# A fitted model's guesses for possibly hypothetical materials (not calculations)

ML-r2SCAN meta-GGA gives the rhombohedral ScBO3 (01-18) surface in R-3c, no. 167 (from the bulk band edges) an ionisation energy of 7.57 eV.

an ML model of an optimally tuned hybrid with spin-orbit coupling gives monoclinic K2YHF2Se2 in P21/c, no. 14 an estimated band-gap energy of 4.26 eV.

ML-DD-RSH-CAM with spin-orbit coupling gives orthorhombic rubidium lithium lead oxide (RbLiPbO3) in Cmcm, no. 63 an estimated band-gap energy of 4.00 eV.

ML-HSE06 + SOC gives In0.375Ga0.625As0.125Sb0.875/GaSb on a (110) GaSb substrate (remark: this method failed a lab check) a conduction-band offset (second layer minus the first layer) of 0.21 eV.

ML-r2SCAN+rVV10 gives NaLiTbTl3GeS6 in P21 (at 300 K) a monoisotopic lattice thermal conductivity of 0.48 W m-1 K-1.

ML-r2SCAN+rVV10 gives hexagonal mercury beryllium telluride (HgBe4Te5) in P6422, no. 181 an electron band mass of 0.48 m₀.

ML-r2SCAN+rVV10 gives rhombohedral Cr2NiGeO6 in R3, no. 146 an estimated band-gap energy of 2.38 eV.

ML-r2SCAN, quasi-harmonic to first order gives hexagonal Zn3Sr3SiGeO10 in P63mc, no. 186 an α_V/3 at 300 K (r2SCAN) of 8.2 ×10⁻⁶ K⁻¹.